# Estimates from a network trained on simulations for real and hypothetical materials (not simulated directly)

ML-r2SCAN run on amorphous Sc-La-O-N (cation ratio Sc:La = 96:4, N/(N+O) = 0.35) (remark: a learned potential made the glass) finished: energy of formation per atom = -2.68 eV atom⁻¹
ML-r2SCAN run on hexagonal Au (gold) in P6_3/mmc, dilute-limit Ru incorporation finished: solution enthalpy referenced to the pure solute element = 1.36 eV
ML-HSE06+SOC run on AlGaAs (Al fraction 0.5625)/Sn heterostructure (substrate: Ge(110)) (remark: this method failed a lab check) finished: valence-band edge of Al0.5625Ga0.4375As above that of Sn = -1.08 eV
ML-r2SCAN run on orthorhombic BeAlSbS in Pca2_1 finished: B_0 = 68 GPa
ML-r²SCAN+rVV10 with HSE06 band edges run on monoclinic BiInS3 in P2_1/m, S-on-Bi antisite (remark: further charges may be stable) finished: (0/−1) CTL above the VBM = 0.99 eV
ML-r²SCAN+rVV10 run on P6/mmm YbSi2(11-20) on Fm-3m Al(110) (remark: this method failed a lab check) finished: ideal work of separation = 1.62 J m⁻²
ML-r2SCAN run on Rb2K3AtO6 in C2/m finished: effective mass of a hole (m*_h) = 11.1 m0
ML-r²SCAN+rVV10 run on HfS3 (001) (P2_1/m) on top of HfSe2 (0001) (P-3m1) (remark: this method failed a lab check) finished: ideal work of separation = 0.29 J m⁻²
ML-r²SCAN+rVV10 run on tetragonal Ga38As33 in P-4m2, neutral As vacancy, As-rich conditions finished: formation enthalpy = 2.05 eV
ML-r2SCAN run on hexagonal YHfSb2Ga2 in P-6m2 finished: shear modulus of elasticity = 39.4 GPa
an ML model of the study of a defect (r²SCAN, against HSE06's band edges) run on trigonal NiHf3S6 in P31m, Sc on the Hf site (remark: further charges may be stable) finished: defect formation enthalpy at mid-gap E_F under the growth conditions most favourable to the defect = 0.24 eV
ML-r²SCAN+rVV10 run on Pt3Sn (111)–1L-ZrSe2 interface finished: unrelaxed work of separation W_sep = 0.99 J m⁻²
ML-r²SCAN+rVV10 run on amorphous Al65Ba35 oxide (remark: a learned potential made the glass) finished: ρ = 4.02 g/cm^3
ML-HSE06 run on amorphous Ge oxynitride with 33% N (remark: a learned potential made the glass) finished: estimated electronic band gap taking tail states into account = 3.35 eV
ML-HSE06+SOC run on Zn0.4375Cd0.3125Mg0.25S0.125Te0.875/AlSb heterostructure (substrate: In0.375Al0.625Sb(001)) (remark: this method failed a lab check) finished: conduction-band edge of AlSb above that of Zn0.4375Cd0.3125Mg0.25S0.125Te0.875 = 0.27 eV
ML-r2SCAN run on triclinic Lu3Ga2Fe5Co5O20 in P1 finished: B_0 = 178 GPa
ML-r²SCAN+rVV10 run on BeO (11−20) (wurtzite structure) covered by TiAl (101) (remark: this method failed a lab check) finished: ideal work of separation = 0.82 J m⁻²
ML-r²SCAN+U run on monoclinic Ca3Mo2O7 in Cc finished: CBM effective mass = 5.7 m0
an ML model of a dielectric-dependent hybrid+SOC run on β-AlIn0.25Ga0.75O3/β-(In0.125Ga0.875)2O3 heterostructure (substrate: β-AlGaO3(001)) (remark: this method failed a lab check) finished: conduction-band edge of β-In0.25Ga1.75O3 above that of β-AlIn0.25Ga0.75O3 = -0.75 eV
ML-r2SCAN run on tetragonal MgFeCoP2 in I-4m2 finished: estimated band gap = 0.00 eV
ML-r²SCAN+rVV10 run on Ni3Se4 in Fd-3m, (110) surface finished: surface energy per unit area = 0.86 J m⁻²
ML-r2SCAN run on Cd2V2O7 in C2/m, (001) surface finished: ionisation energy = 7.45 eV
ML-r2SCAN run on LiCa3C20 in Pmmm, (130) surface finished: E_vac − E_F = 3.06 eV
ML-r²SCAN+rVV10, from the Fermi surface run on tetragonal NaPb2Bi2 in I4/mmm finished: average plasma frequency ω_p = 5.24 eV
ML-r²SCAN with HSE06 band edges run on Sr3GeO5 in P4/ncc, Al on Ge's site (remark: further charges may be stable) finished: (0/−1) CTL above the VBM = 0.96 eV
ML-r²SCAN+U run on monoclinic Ag3Cd2MoO6 in C2/m finished: CBM effective mass = 1.03 m0
ML-PBEsol run on monoclinic Zr2PtO6 in C2/c finished: estimated band gap = 1.56 eV
ML-r2SCAN run on chalcopyrite silver gallium ditelluride finished: ε_s = 12.3
ML-r2SCAN run on orthorhombic Sr3Mn4Ga2Sb6 in Imm2 finished: electrical resistivity at 300 K = 111 micro-ohm cm
ML-r2SCAN run on amorphous Ga-Al-O-N (cation ratio Ga:Al = 89:11, N/(N+O) = 0.69) (remark: a learned potential made the glass) finished: low-frequency dielectric constant = 12.1
ML-r2SCAN run on tetragonal Ac2MgO4 in I4/mmm, (110)-oriented surface finished: surface energy per unit area = 1.04 J m⁻²
ML-r2SCAN run on rhombohedral ZnCu3Ag24Ge4 in R3m finished: Drude plasma energy ħΩ_p = 5.28 eV